Calculated results with some random noise added

approximate HSE06 predicts that the N–vacancy complex (N$_{\mathrm{O}}$–V$_{\mathrm{O}}$) in HfO$_{2}$ (space group Pca2$_{1}$) (remark: a level of N_O–v_O may be missing) has a pair binding energy (N$_{\mathrm{O}}^{1-}$ + V$_{\mathrm{O}}^{1+}$ -> (N$_{\mathrm{O}}$-V$_{\mathrm{O}}$)$^{0}$, energy released on pairing) of 0.65 eV.